Surrogate-model predictions

* monoclinic hafnium oxide (P2$_1$/c), interstitial In diffusion, q = +1: ML-r²SCAN migration barrier 2.17 eV
* silicon-I, complex of a Mn interstitial and Sb at a substitutional site: ML-estimated HSE (remark: shallow levels aren't counted) (+1/0) level relative to the valence band maximum 1.01 eV
* 4H-silicon carbide (P6$_3$mc), vacancy-mediated Mn diffusion on the Si sublattice, q = +2: ML-r²SCAN migration barrier 5.33 eV